ML-r2SCAN+U gives Cu<sub>4</sub>VLaO<sub>6</sub> (space group C2, no. 5) a hole effective mass m<sub>h</sub>* of 3.5 m₀.
ML-r2SCAN meta-GGA predicts that CsKTi<sub>2</sub>F<sub>10</sub> (space group Imma, no. 74) has a hole effective mass m<sub>h</sub>* of 15.0 m₀.
ML-r2SCAN meta-GGA gives MgSn2O5 (space group C2/c) a hole effective mass m<sub>h</sub>* of 3.3 m₀.
ML-r2SCAN+rVV10 predicts that BaCaSbH (space group P63mc) has a hole effective mass m<sub>h</sub>* of 0.83 m₀.
ML-r2SCAN meta-GGA gives monoclinic AlGaK2Si2 (space group P21/c, no. 14) a hole effective mass m<sub>h</sub>* of 0.66 m₀.
ML-r2SCAN+rVV10 predicts that Fr<sub>4</sub>CdAs<sub>2</sub> (space group R-3m, no. 166) has a hole effective mass m<sub>h</sub>* of 1.36 m₀.
ML-r2SCAN+rVV10 gives C12H12CoN10O2S2 (space group P21/c) a hole effective mass m<sub>h</sub>* of 12.8 m₀.
ML-r2SCAN meta-GGA gives Hf(HPO<sub>4</sub>)(H<sub>2</sub>PO<sub>4</sub>)·H<sub>2</sub>O (space group P2<sub>1</sub>/c, no. 14) a hole effective mass m<sub>h</sub>* of 9.6 m₀.
ML-r2SCAN+rVV10 predicts that CsVOBr<sub>4</sub> (space group C2, no. 5) has a hole effective mass m<sub>h</sub>* of 2.42 m₀.
ML-r2SCAN meta-GGA gives TiZn<sub>3</sub>Bi<sub>2</sub>Pt<sub>3</sub>Se<sub>9</sub> (space group P2<sub>1</sub>2<sub>1</sub>2<sub>1</sub>, no. 19) a hole effective mass m<sub>h</sub>* of 1.41 m₀.
ML-r2SCAN meta-GGA gives CdBe<sub>3</sub>Se<sub>4</sub> (space group I-42m, no. 121) a hole effective mass m<sub>h</sub>* of 0.68 m₀.
ML-r2SCAN+rVV10 gives KPrSiS<sub>4</sub> (space group P2<sub>1</sub>, no. 4) a hole effective mass m<sub>h</sub>* of 1.28 m₀.
ML-r2SCAN meta-GGA predicts that CaRhF<sub>6</sub> (space group Fm-3m, no. 225) has a hole effective mass m<sub>h</sub>* of 8.6 m₀.
ML-r2SCAN+rVV10 predicts that Cs<sub>5</sub>U<sub>2</sub>S<sub>4</sub>AtCl<sub>8</sub> (space group Immm, no. 71) has a hole effective mass m<sub>h</sub>* of 5.6 m₀.
ML-r2SCAN+rVV10 predicts that C8H18N4O6 (space group P21/c) has a hole effective mass m<sub>h</sub>* of 13.0 m₀.
ML-r2SCAN+U predicts that MnCrSbF<sub>6</sub> (space group C2/c, no. 15) has a hole effective mass m<sub>h</sub>* of 14.7 m₀.
ML-HSE06 with spin-orbit coupling where it matters, averaged at 300 K, over all directions predicts that ordered In<sub>0.5</sub>Ga<sub>0.5</sub>S (space group P2<sub>1</sub>/m, no. 11) has an average hole effective mass (HSE06) of 0.50 m₀.
ML-r2SCAN+U gives Cd<sub>2</sub>MnSbO<sub>6</sub> (space group C2/m, no. 12) a hole effective mass m<sub>h</sub>* of 3.8 m₀.
ML-r2SCAN+U+rVV10 gives Tl<sub>7</sub>Co<sub>8</sub>PtF<sub>32</sub> (space group R-3c, no. 167) a hole effective mass m<sub>h</sub>* of 10.5 m₀.
ML-r2SCAN meta-GGA predicts that Cu14Pb7Au2S15 (space group R3) has a hole effective mass m<sub>h</sub>* of 1.61 m₀.
ML-r2SCAN+rVV10 gives CsTlBeCl<sub>4</sub> (space group P2<sub>1</sub>/m, no. 11) a hole effective mass m<sub>h</sub>* of 1.85 m₀.
ML-r2SCAN meta-GGA gives Sr<sub>6</sub>Ca<sub>9</sub>Y<sub>4</sub>Sc<sub>6</sub>O<sub>30</sub> (space group P2<sub>1</sub>/m, no. 11) a hole effective mass m<sub>h</sub>* of 2.32 m₀.
ML-r2SCAN meta-GGA predicts that Y4Hf3O12 (space group P-1) has a hole effective mass m<sub>h</sub>* of 6.4 m₀.
ML-r2SCAN+rVV10 predicts that Eu<sub>2</sub>SeI<sub>2</sub> (space group R-3m, no. 166) has a hole effective mass m<sub>h</sub>* of 8.1 m₀.